Crystal, Symmetry, Method, Predicted E_g [eV]
P2Mo2O11, R-3m, ML-GW (G₀W₀@r2SCAN), 3.88